## In0.3125Al0.6875As/In0.0625Ga0.9375As0.3125Sb0.6875 interface, coherently strained to (110)-oriented InAs0.8125Sb0.1875
ML-HSE06 with spin–orbit coupling results
remark: this method failed a lab check
valence band discontinuity ΔEv (positive if higher in In0.3125Al0.6875As): -0.63 eV

## MgHf2Os [Fm-3m], neutral Hf vacancy, Hf-rich
ML-r2SCAN results
defect formation energy: 1.79 eV

## Ba2AlH7 [C2/c]
ML-HSE06 results
predicted band gap: 4.10 eV

## Li/AlGaN2(0001) metal-semiconductor junction
ML-r2SCAN results
areal energy density of the interface: 0.11 J m⁻²

## F-43m AgI(110) on I41/amd ScVO4(101)
ML-r2SCAN+rVV10 results
remark: this method failed a lab check
ideal work of separation (W_sep): 0.35 J m⁻²

## monoclinic Sn5ZrCu2Ca4 [Pm]
ML-r2SCAN results
shear modulus μ: 31.4 GPa

## monoclinic ZrHfNi2S6 [C2/m]
ML-r2SCAN+rVV10 results
effective mass of electrons: 0.76 m₀

## In0.75Al0.25P/In0.25Ga0.75As on Hg0.1875Cd0.8125S(110)
ML-HSE06 with spin–orbit coupling results
remark: this method failed a lab check
conduction band discontinuity ΔEc (positive if higher in In0.25Ga0.75As): -0.53 eV

## TaB2(0001)/cubic GaN(100) interface
ML-r2SCAN+rVV10 with HSE06 band edges results
remark: this method failed a lab check
electron barrier height: 0.89 eV

## SrPt2 [P6/mmm]
ML-PBEsol results
ρ(300 K): 14.4 μΩ cm

## cubic BiAgSrBa [F-43m]
ML-r2SCAN results
shear modulus μ: 18.1 GPa

## stack with a mixed oxide of tantalum (75%) and holmium (25%) between amorphous SiO2 and amorphous HfO2
ML-r2SCAN results
remark: a learned potential made the glass; this method failed a lab check; the HfO2 is largely crystalline
Vt shift: -0.132 V

## amorphous As60Sn26In14 oxide
ML-r2SCAN+rVV10 results
remark: a learned potential made the glass
density ρ: 5.05 g/cc

## CuGeO3 [R-3]
ML-r2SCANh results
electronic contribution to the dielectric constant: 2.96

## Zn2TiSnO6 [R-3]
ML-HSE06 results
predicted band gap: 4.42 eV

## tetragonal ZnHfSr2TeO8 [I41md]
ML-r2SCAN results
remark: without LO-TO splitting
maximum zone-center phonon frequency (no LO-TO splitting): 784 cm⁻¹

## Ge0.90625Sn0.09375/Al0.25Ga0.75As0.8125Sb0.1875 interface, coherently strained to (110)-oriented In0.1875Al0.1875Ga0.625As
ML-HSE06 with spin–orbit coupling results
remark: this method failed a lab check
conduction band discontinuity ΔEc (positive if higher in Al0.25Ga0.75As0.8125Sb0.1875): 0.34 eV

## tetragonal Pd12Ni7Tl [P4/mmm], interstitial nickel diffusion, path: the easiest
ML-r2SCAN on a learned potential's paths results
migration barrier Em: 0.49 eV

## YPt2 on AlGaSb2(001)
ML-r2SCAN with HSE06 band edges results
remark: this method failed a lab check
electron barrier height: 0.33 eV

## (100)-oriented tetragonal Na5I4Br surface [I4/mmm], from the bulk band edges
ML-r2SCAN+rVV10 results
ionization energy: 6.13 eV

## monoclinic Np2O5 [C2/c], neptunium self-interstitial (Np_i)
ML-r2SCAN with HSE06 band edges results
remark: further charges may be stable
(+/0) level relative to the valence band maximum: 2.58 eV

## (010)-oriented triclinic MoSc18As2C8 surface [P1]
ML-r2SCAN results
surface energy σ: 1.37 J m⁻²

## BaHI(001) on a CsPbF3(100) substrate, fit 3
ML-r2SCAN+rVV10 results
remark: this method failed a lab check
ideal work of separation (W_sep): 0.26 J m⁻²

## Be5Te4Se [Imm2], Sb on Te's site, in the growth that favours it most
ML-r2SCAN with HSE06 band edges results
remark: further charges may be stable
midgap formation energy: 0.47 eV